rhombohedral ZnRuAl11 [R3m] by ML-DFT (r2SCAN) → largest intraband plasma frequency 4.9 eV
orthorhombic Sr2La5Bi6Pt5 [Imm2] by ML-DFT (r2SCAN) → largest intraband plasma frequency 2.2 eV
tetragonal Sc4PtLa3 [P4/mmm] by ML-DFT (r2SCAN) → largest intraband plasma frequency 3.5 eV
Hf4AlIn [Cmmm] by ML-DFT (r2SCAN) → largest intraband plasma frequency 4.3 eV
orthorhombic Sr2Zn4NiGa [Amm2] by ML-DFT (r2SCAN) → largest intraband plasma frequency 4.8 eV
orthorhombic ScTi2Ni [Cmcm] by ML-DFT (r2SCAN) → largest intraband plasma frequency 3.1 eV
Dy2Zn [Pmmn] by ML-DFT (r2SCAN) → largest intraband plasma frequency 2.2 eV
tetragonal Ba3YBe2B2Ru [I4/mmm] by ML-DFT (r2SCAN) → largest intraband plasma frequency 3.0 eV
Cu12ZnIn3 [P4/mmm] by ML-DFT (r2SCAN) → largest intraband plasma frequency 8.3 eV
orthorhombic La2ScSmSe5 [Cmc21] by ML-r²SCAN+rVV10 → largest intraband plasma frequency 2.9 eV
hexagonal WB6 [P63/mmc] by ML-DFT (r2SCAN) → largest intraband plasma frequency 5.1 eV
PtRhAs6 [C2/m] by ML-DFT (r2SCAN) → largest intraband plasma frequency 2.6 eV
rhombohedral LaCu2Ga [R-3m] by ML-DFT (r2SCAN) → largest intraband plasma frequency 5.3 eV
monoclinic CaCuGe2 [P21/m] by ML-DFT (r2SCAN) → largest intraband plasma frequency 5.5 eV
tetragonal TiMn2Si2 [I4/mmm] by ML-DFT (r2SCAN) → largest intraband plasma frequency 4.4 eV
tetragonal SnPd9Te2 [P4/mmm] by ML-DFT (r2SCAN) → largest intraband plasma frequency 3.9 eV